Surrogate-model predictions

estimated HSE06 run on o-HfO2 (Pca21), P on the Hf sublattice with the O monovacancy as its nearest neighbour (remark: shallow levels aren't counted) finished: ε(+1/-1) referenced to the valence band edge = 4.22 eV